Machine-learning estimates, not calculations

At the ML-hybrid DFT (HSE06) level, La on In's site next to Y on In's site in zinc-blende InP (space group F-43m) shows a binding energy (positive if they attract) (Fermi level at the conduction band's bottom) of -0.04 eV.

At the ML-hybrid DFT (HSE06) level, Lu on Hf's site next to Mo on Hf's site in HfO2 (space group Pca21) shows a binding energy (positive if they attract) (Lu_Hf(-1) + Mo_Hf(-6) → Lu_Hf–Mo_Hf(-7)) of -0.61 eV.

At the surrogate hybrid DFT (HSE06) level, a defect pair of the C self-interstitial and Ni on a lattice site in diamond (carbon) shows a binding energy (positive if they attract) (Ni_C(-1) + C_i(0) → Ni_C–C_i(-1)) of 4.02 eV.

At the surrogate hybrid DFT (HSE06) level, a defect pair of substitutional P on the Si site and substitutional Bi on the C site in 4H-silicon carbide shows a binding energy (positive if they attract) (between neutral defects) of 1.94 eV.

According to ML-estimated hybrid DFT (HSE06), a defect pair of substitutional Si on the Ga site and substitutional K on the In site in IGZO (space group P2/m) (an ordered alloy) has a binding energy (positive if they attract) (K_In(+1) + Si_Ga(+1) → K_In–Si_Ga(+2)) of 0.24 eV.

According to surrogate hybrid DFT (HSE06), a defect pair of the Si vacancy and substitutional Ti on the Si site in sinoite (disilicon dinitride oxide) (remark: shallow levels aren't counted) has a transition level above valence band (0/-1) of 2.57 eV.

According to ML-hybrid DFT (HSE06), F on O's site next to Fe on Sn's site in rutile SnO2 (space group P42/mnm) has a binding energy (positive if they attract) (Fermi level at mid-gap) of 0.21 eV.

At the estimated hybrid DFT (HSE06) level, Ga on Al's site next to interstitial vanadium (V, which isn't a vacancy) in α-Al2O3 (space group R-3c) shows a binding energy (positive if they attract) (Ga_Al(0) + vanadium_i(-1) → Ga_Al–vanadium_i(-1)) of 1.52 eV.

At the surrogate hybrid DFT (HSE06) level, a defect pair of substitutional Hf on the Zn site and substitutional Hf on the Zn site in zinc oxide shows a binding energy (positive if they attract) (Hf_Zn(+2) + Hf_Zn(+2) → Hf_Zn–Hf_Zn(+4)) of -1.64 eV.

At the ML-predicted hybrid DFT (HSE06) level, a defect pair of Mn in an interstitial position and substitutional La on the Hf site in HZO (space group Pc) (an ordered alloy) shows a binding energy (positive if they attract) (La_Hf(-1) + Mn_i(+1) → La_Hf–Mn_i(0)) of 0.47 eV.

At the estimated hybrid DFT (HSE06) level, a defect pair of substitutional Fe on the In site and substitutional C on the As site in CuAu-I ordered As2GaIn (an ordered alloy) (remark: shallow levels aren't counted) shows a transition level below conduction band (0/-1) of 0.6 eV.

At the ML-estimated hybrid DFT (HSE06) level, Ta on Ga's site next to Zr on Ga's site in beta-Ga2O3 (space group C2/m) shows a binding energy (positive if they attract) (Ta_Ga(+2) + Zr_Ga(+1) → Ta_Ga–Zr_Ga(+3)) of -0.61 eV.

According to ML-estimated hybrid DFT (HSE06), a defect pair of the N self-interstitial and the Ga self-interstitial in gallium nitride has a binding energy (positive if they attract) (Ga_i(+2) + N_i(+1) → Ga_i–N_i(+3)) of 1.03 eV.

According to ML-hybrid DFT (HSE06), a defect pair of substitutional Ti on the Ga site and substitutional Ca on the Ga site in gallium arsenide (remark: shallow levels aren't counted) has a transition level above valence band (0/-1) of 1.02 eV.

At the ML-hybrid DFT (HSE06) level, C migration by the vacancy mechanism in Y3Al5O12 (space group Ia-3d) (garnet, on O's site, paired with a vacancy of O, charge +2) shows a migration barrier of 1.72 eV.

According to surrogate hybrid DFT (HSE06), Zn interstitial migration in monoclinic zirconia (net charge 0) has a migration barrier of 2.12 eV.

At the estimated hybrid DFT (HSE06) level, a defect pair of substitutional Sc on the Si site and substitutional F on the O site in hafnium silicate (space group I41/amd) (remark: shallow levels aren't counted) shows a transition level below conduction band (+2/+1) of 7.23 eV.

At the ML-hybrid DFT (HSE06) level, a defect pair of Cu in an interstitial position and substitutional F on the O site in quartz (silica) (space group P3221) shows a binding energy (positive if they attract) (Fermi level at mid-gap) of 0.01 eV.

According to ML-estimated hybrid DFT (HSE06), a defect pair of substitutional Zr on the Al site and substitutional O on the N site in aluminum nitride (remark: shallow levels aren't counted) has a transition level above valence band (+2/+1) of 3.62 eV.

At the ML-estimated hybrid DFT (HSE06) level, a defect pair of Ni in an interstitial position and substitutional Zr on the Y site in cubic yttrium oxide (space group Ia-3) shows a binding energy (positive if they attract) (Fermi level at mid-gap) of -0.05 eV.

According to ML-hybrid DFT (HSE06), a defect pair of the Se vacancy and substitutional As on the Se site in 2H-tungsten diselenide has a binding energy (positive if they attract) (between neutral defects) of 0.28 eV.

According to surrogate DFT (r2SCAN), migration of the Au_Ag–V_Ag pair in silver has a migration barrier of 0.74 eV.

At the ML-estimated hybrid DFT (HSE06) level, a defect pair of Be in an interstitial position and substitutional Be on the Si site in β-silicon nitride (remark: shallow levels aren't counted) shows a transition level above valence band (0/-2) of 5.05 eV.

According to ML-hybrid DFT (HSE06), a defect pair of substitutional Cl on the As site and substitutional Ca on the B site in c-boron arsenide has a binding energy (positive if they attract) (between neutral defects) of 2.57 eV.

According to ML-estimated hybrid DFT (HSE06), a defect pair of substitutional Se on the Te site and substitutional Sb on the Cd site in cadmium telluride has a binding energy (positive if they attract) (between neutral defects) of 0.23 eV.

According to ML-predicted hybrid DFT (HSE06), a germanium divacancy in hexagonal germanium dioxide has a binding energy (positive if they attract) (v_Ge(-2) + v_Ge(-2) → v_Ge–v_Ge(-4)) of -0.03 eV.

At the ML-estimated hybrid DFT (HSE06) level, S on Ge's site next to interstitial O in diamond-cubic Ge (space group Fd-3m) shows a binding energy (positive if they attract) (S_Ge(0) + O_i(0) → S_Ge–O_i(0)) of 0.62 eV.

At the ML-hybrid DFT (HSE06) level, a defect pair of Ni in an interstitial position and C in an interstitial position in h-boron nitride (space group P63/mmc) (remark: shallow levels aren't counted) shows a transition level above valence band (+2/+1) of 0.52 eV.

At the ML-estimated hybrid DFT (HSE06) level, a defect pair of substitutional W on the Zn site and substitutional Sn on the Zn site in zinc telluride (remark: shallow levels aren't counted) shows a transition level above valence band (0/-1) of 2 eV.

According to ML-predicted hybrid DFT (HSE06), Se interstitial migration in magnesium oxide (net charge 0) has a migration barrier of 1.25 eV.

According to ML-DFT (r2SCAN), migration of the In_Ti–V_Ti pair in rocksalt titanium carbide has a migration barrier of 5.33 eV.

According to ML-predicted hybrid DFT (HSE06), S on Si's site next to interstitial Cr in diamond cubic Si (space group Fd-3m) (remark: shallow levels aren't counted) has a transition level above valence band (+2/+1) of 0.1 eV.